HfCo3Si2 in C2/m; ML-r2SCAN; formation enthalpy: -0.56 eV atom⁻¹
La4Pt2I in R-3m, neutral iodine vacancy (V_I), I-rich conditions; ML-r2SCAN+rVV10; formation energy E_f: 2.98 eV